ML-r²SCAN+rVV10 gives amorphous C70H30 (at.%, 2.090 g/cc) (remark: a learned potential made the glass) a formation energy of 0.27 eV per atom.
an ML model of a dielectric-dependent hybrid with spin–orbit coupling predicts that CaSnO3/K0.5Ag0.5Ta0.25Nb0.75O3 on SrTiO3(001) (remark: this method failed a lab check) has a hole barrier from CaSnO3 into K0.5Ag0.5Ta0.25Nb0.75O3 of -1.20 eV.
ML-r2SCAN gives pyrochlore Pt2Nd2O7 a static εr of 15.0.
an ML model of a dielectric-dependent hybrid with spin–orbit coupling gives the LaScO3/BaGeO3 heterojunction, pseudomorphic on LaScO3(001) (remark: this method failed a lab check) a hole barrier from LaScO3 into BaGeO3 of -0.15 eV.
ML-r²SCAN+rVV10 predicts that amorphous 60.2SnO2·13.6P2O5·26.1GeO2 (remark: a learned potential made the glass) has a formation energy of -1.86 eV per atom.
ML-r2SCAN gives the (001) facet of Li5Sb4V3S12 (space group No. 16) an IP of 4.89 eV.
ML-r2SCAN gives Hf2Zr2Zn3Ga3Ir2 (space group R-3m) a bulk modulus B0 of 147 GPa.
ML-r²SCAN with HSE06's shift gives amorphous 64.4TiO2·13Ta2O5·22.6SiO2 (remark: a learned potential made the glass; this method failed a lab check) an estimated Tauc bandgap Eg of 4.27 eV.
ML-r2SCAN gives an AuTl gate electrode on a-HfO2, with 4.5 interfacial O atoms per nm² (remark: a learned potential made the glass; this method failed a lab check) an eWF of 5.36 eV.
ML-G0W0 with spin-orbit coupling predicts that Rb2ZnSe2O6 (space group No. 166) has an estimated band-gap energy of 6.81 eV.
ML-r²SCAN with HSE06 band edges gives an arsenic-on-germanium substitution (As_Ge) in germanium oxide (space group No. 136) (at the defect's most favorable μ limit) (remark: further charges may be stable) a formation energy for EF in the middle of the band gap of -0.02 eV.
ML-r²SCAN+rVV10 with HSE06 band edges gives a Pm-3m FeRh(100) contact on Fm-3m LiCl(100), fit 2 (remark: this method failed a lab check) a Schottky barrier to the conduction band of 3.40 eV.
ML-r2SCAN predicts that amorphous Si0.5La0.4Sr0.1O1.174N0.351 (remark: a learned potential made the glass) has a formation energy of -2.87 eV per atom.
ML-r²SCAN+rVV10 predicts that P4/nmm Ba2OTe(001) on F-43m BeSe(100) (remark: this method failed a lab check) has a work of separation of 0.64 J/m².
ML-r²SCAN+D3 gives amorphous Ge28As20Se52 (remark: a learned potential made the glass) a formation energy of -0.10 eV per atom.
ML-r²SCAN+U predicts that the copper cobalt oxide Cu3Co9O16 (space group No. 81) has an estimated band-gap energy of 0.86 eV.